Compound & Symmetry & Functional & Remark & Result \\
\hline
lutetium manganese selenide Lu$_2$MnSe$_4$ & R3 & ML-r2SCAN+rVV10 & - & vibrational free energy (1000 K) -464 meV/atom \\
Al$_4$Ba$_4$F$_{23}$Hf$_4$La$_4$ & P4/mmm & ML-r2SCAN+U & - & states at Fermi level 0.15 per eV per atom \\
Ti5Mn4Nb3V3 & R3m & ML-r²SCAN & - & interband ε2 (5 eV) 11 \\
InAl2BiSb2 & P-4m2 & ML-r2SCAN+rVV10 & - & estimated least direct gap with spin-orbit coupling 0.4 eV \\
silver rhodium fluoride Ag$_2$RhF$_6$ & P2$_1$/c & ML-r²SCAN & probably metallic, and in good metals electrons carry most of the heat & minimum lattice thermal conductivity 0.47 W/(m K) \\
SrGaH4Br & C2/m & ML-r2SCAN shifted to the HSE06 gap & - & estimated onset above band gap 0.33 eV \\
Y11Ga10 & I4/mmm & ML-r²SCAN & - & elastic constant (C33) 106 GPa \\
ZnThN2 & Pna21 & ML-r²SCAN & - & largest harvesting figure 8.0 GPa \\